Task: estimate the ML model of a dielectric-dependent hybrid + SOC result for the β-(Al0.25Ga0.75)2O3/β-Al0.5In0.25Ga1.25O3 heterojunction, coherently strained to (010)-oriented β-Al0.75In0.25GaO3 (remark: this method failed a lab check).
Answer: electron barrier from the first layer into the second -0.3 eV

Q: What does ML-DFT-r2SCAN give for the (110) facet of NdBiO3 in Pnma (remark: 4f levels left out)?
A: The ionization energy is 4.8 eV.

Task: estimate the ML-PBEsol + SOC result for TiMnAg2Pd6Se6 in P-3m1.
Answer: phonon-limited resistivity at 300 K 88 μΩ cm

Q: What does ML-r2SCAN+rVV10 with HSE06 band edges give for monolayer α-In2Se3 (octahedral In down) on NiAl(110) (remark: this method failed a lab check)?
A: The electron barrier is -0.1 eV.

Q: What does ML-DFT-HSE06 give for C6Tl7N3OS in P-1?
A: The predicted band gap is 1.9 eV.

Q: What does ML-DFT-r2SCAN give for Al3Y5O12 in Ia-3d?
A: The hole mass is 4 m_e.

Task: estimate the ML-DFT-r2SCAN result for CdSnF6 in Pn-3.
Answer: hole mass 5 m_e

Task: estimate the ML-HSE06 + SOC result for the ZnCdSe (Zn fraction 0.1875)/Hg0.25Cd0.3125Mg0.4375Se heterojunction, coherently strained to (001)-oriented ZnSe (remark: this method failed a lab check).
Answer: electron barrier from the first layer into the second 0.0 eV

Q: What does ML-DFT-HSE06 give for NaMg2ScS4 in Pmn2_1?
A: The predicted band gap is 4.3 eV.

Q: What does ML-DFT-r2SCAN give for an isolated Co solute atom in iron in P6_3/mmc?
A: The heat of solution from its element is 0.0 eV.

Q: What does ML-r2SCAN+D4 give for La2TeI2 in R-3m?
A: The predicted band gap is 0.0 eV.

Task: estimate the ML-DFT-r2SCAN result for Li2CaSnF8 in I-4.
Answer: bulk modulus 66 GPa